These calculated values have been blurred a little, so none is exact

Within approximate HSE, a sulfur–sulfur defect pair (S_{C}–S_{C}) in 4H-SiC [P6_3mc] (remark: S_C–S_C(+4) may not be converged) is found to have an E_b (positive if bound) for (S_{C}–S_{C})^4+ formed from S_{C}^2+ + S_{C}^2+ of -2.02 eV.
A fluorine–titanium defect pair (F_{O}–Ti_{Hf}) in HfO2 [Pca2_1] was studied in approximate HSE, where its E_b (positive if bound) for (F_{O}–Ti_{Hf})^2+ formed from F_{O}^+ + Ti_{Hf}^+ equals 0.34 eV.